Neural-network predictions for real and hypothetical materials

With ML-HSE06 with spin–orbit coupling, we obtain for the Ga0.3125Al0.6875P–AlP0.6875As0.3125 heterointerface on a (001) AlAs substrate (remark: this method failed a lab check) a hole barrier from the first layer into the second of 0.1 eV.
Calculations on a (110) slab of GaTiLu [I4/mmm] with ML-r2SCAN yield a surface energy of 1.5 J/m2.
With ML-r2SCAN with HSE06 band edges, we obtain for the 6H-SiC(0001)–Ta2B interface (remark: this method failed a lab check) an electron barrier of 0.8 eV.
Calculations on β-AlIn0.5Ga0.5O3/β-Al0.5Ga1.5O3 on β-Al0.5In0.5GaO3(001) with an ML model of a dielectric-dependent hybrid with spin–orbit coupling (remark: this method failed a lab check) yield a hole barrier from the first layer into the second of -0.1 eV.
Calculations on TcCaO3 [P63/mmc] with ML-r2SCAN and HSE06 yield an electronic permittivity of 5.9.
With ML-r2SCAN, we obtain for a dilute solid solution of aluminum in titanium [Pm-3n] a heat of solution from its element of -1.1 eV.
With ML-r2SCAN, we obtain for Sr3SmCdB3O10 [C2] a mean electron mass of 0.6 m_e.
With ML-r2SCAN, we obtain for a (0001) slab of Ir3Ti [P63/mmc] a work function of 5.0 eV.
Calculations on Ga2Pr4O9 [P21/c] with ML-r2SCAN, quasi-harmonic to first order yield a mean linear thermal expansion at 300 K by r2SCAN of 7 10⁻⁶/K.
With ML-r2SCAN, we obtain for ReNi on amorphous SiO2 (remark: a learned potential made the glass) a unrelaxed work of separation of 0.8 J/m².
With ML-r2SCAN+rVV10 with HSE06 band edges, we obtain for N on O's site in HfMo2O8 [P-31c] (remark: further charges may be stable) a transition level above valence band (+1/0) of 1.6 eV.
With ML-HSE06, we obtain for CrAs2O6 [C2/c] an electronic permittivity of 3.4.
Calculations on the Al(100)/SnS monolayer junction with ML-r2SCAN+rVV10 yield a unrelaxed work of separation of 0.5 J/m².
With ML-r2SCAN+rVV10 with HSE06 band edges, we obtain for P21/c HfO2(10-1) covered by I4/m Ta4N5(001) (remark: this method failed a lab check) an electron barrier of 1.4 eV.
Calculations on non-crystalline indium magnesium hafnium oxide (In0.85Mg0.09Hf0.06O1.485) with ML-r2SCAN (remark: a learned potential made the glass) yield a static dielectric constant of 16.
Calculations on a (010) slab of Al4GePbS8 [P1] with ML-BEEF-vdW, on RPBE's structures yield an adsorption energy of H by BEEF-vdW of 0.5 eV.
Calculations on a (110) slab of V2NiRb2O7 [P-421m] with ML-r2SCAN+U yield an ionization energy of 5.6 eV.
Calculations on CdPbI4 [C2/m] with ML-r2SCAN+rVV10 yield an estimated band gap of 2.5 eV.
Calculations on In8H10TaSe4 [P-1] with ML-r2SCAN+rVV10 (remark: without LO-TO splitting) yield a top optical phonon of 2002 cm-1.
Calculations on Ga9Ru2La3 [Immm] with ML-r2SCAN yield an energy of formation of -0.6 eV/atom.
With ML-r2SCAN, we obtain for Mg20Ag3Lu6Li3Te32 [R32] a shear modulus of 21 GPa.
Calculations on a (0001) slab of VTi2Mg4Sr2Si10 [R3m] with ML-PBEsol yield a work function of 3.1 eV.
With ML-r2SCAN+rVV10, we obtain for R-3c GaF3(01-12) on a P4/mmm MnPt(110) substrate (remark: this method failed a lab check) a work of separation of 1.2 J/m².
With ML-r2SCAN, we obtain for As in Ni at 750 K a free energy of segregation to grain boundaries of -0.6 eV.